Estimated by a model fitted to DFT

{"formula": "α-Al2O3", "case": "complex of a single O vacancy and a single As atom replacing O at nearest-neighbour separation", "xc": "ML-predicted HSE06", "remark": "shallow levels aren't counted", "ε(-1/-2) referenced to the valence band edge [eV]": 7.84}
{"formula": "β-Ga2O3", "case": "C_i-N_i pair", "xc": "estimated HSE06", "remark": "shallow levels aren't counted", "0/-1 level, VBM-referenced [eV]": 3.76}
{"formula": "monoclinic HfO2", "sg": "P21/c", "case": "V_O-Cu_i pair", "xc": "estimated HSE06", "remark": "shallow levels aren't counted", "location of ε(+3/+1) above the valence band edge [eV]": 3.16}
{"formula": "cubic Y2O3", "sg": "Ia-3", "case": "Nb occupying one Y site and In on the Y sublattice on neighbouring sites", "xc": "ML-estimated HSE06", "remark": "shallow levels aren't counted", "thermodynamic charge transition level (-1/-2) from the valence band [eV]": 5.25}
{"formula": "zinc-blende AlAs", "sg": "F-43m", "case": "one Mo atom in place of a host Al atom next to In occupying one Al site", "xc": "ML-estimated HSE06", "remark": "shallow levels aren't counted", "energy of the 0/-1 transition above the valence band top [eV]": 1.83}
{"formula": "silicon", "case": "In_Si-Zn_Si complex", "xc": "surrogate HSE06", "remark": "shallow levels aren't counted", "transition level for 0/-1 relative to the VBM [eV]": 0.51}
{"formula": "monoclinic ZrO2", "sg": "P21/c", "case": "substitutional F on the O sublattice next to an O atom at an interstitial site", "xc": "ML-predicted HSE06", "remark": "shallow levels aren't counted", "transition level for +2/+1 relative to the VBM [eV]": 0.73}
{"formula": "hexagonal GaN", "case": "complex of a Ga interstitial and an extra, interstitial H atom", "xc": "estimated HSE06", "remark": "shallow levels aren't counted", "ε(+2/0) referenced to the valence band edge [eV]": 2.55}
{"formula": "sinoite (Si2N2O)", "case": "1NN complex of the Li_Si substitutional defect with a single Al atom replacing Si", "xc": "ML-estimated HSE06", "remark": "shallow levels aren't counted", "transition level above valence band (+1/0) [eV]": 0.53}
{"formula": "rock-salt MgO", "case": "B_Mg-C_i pair", "xc": "estimated HSE06", "remark": "shallow levels aren't counted", "thermodynamic +1/0 level above the valence band [eV]": 4.21}
{"formula": "β-Si3N4", "case": "Al on Si's site next to Na on Si's site", "xc": "ML-predicted HSE06", "remark": "shallow levels aren't counted", "(0/-1) level measured from the valence band maximum [eV]": 1.08}
{"formula": "diamond", "case": "N_C-Li_i pair", "xc": "surrogate HSE06", "remark": "shallow levels aren't counted", "+2/+1 level relative to the VBM [eV]": 1.07}